compound, space group, method, hydrostatic bulk modulus [GPa]
MgMn2SnO6, R3, ML-r2SCAN+U, 160
tetragonal Mo2FeCoIr2Zn2, "P-4m2, No. 115", ML-r2SCAN meta-GGA, 216
hexagonal Ni2GeSb, "P-6m2, No. 187", ML-r2SCAN meta-GGA, 140
Ir2CoSiTe4, I-42m, ML-r2SCAN meta-GGA, 106
tetragonal Y2InMn2, "P4/mbm, No. 127", ML-r2SCAN meta-GGA, 60
Ca4PbTe5, I4/m, ML-r2SCAN meta-GGA, 41
hexagonal Ca6RhAg2, "P-62m, No. 189", ML-r2SCAN meta-GGA, 33
monoclinic Co2BeF8, "C2/m, No. 12", ML-r2SCAN meta-GGA, 76
tetragonal AlSi24Sb, "I4/mmm, No. 139", ML-r2SCAN meta-GGA, 87
triclinic Mg3RaSb2O9, "P-1, No. 2", ML-r2SCAN meta-GGA, 104
rhombohedral Ba3Ca3Sc8Co2Ru12, "R3, No. 146", ML-r2SCAN meta-GGA, 62
fingerite (Cu11V6O26), -, ML-r2SCAN meta-GGA, 78
tetragonal Cu5ZnP, "P4/mmm, No. 123", ML-r2SCAN meta-GGA, 139
Ta6CuGa, Pm-3, ML-r2SCAN meta-GGA, 198
Sr2PdCuAl4, Amm2, ML-r2SCAN meta-GGA, 53
Sr3ZrTiAs2PtO11, C2/c, ML-r2SCAN meta-GGA, 88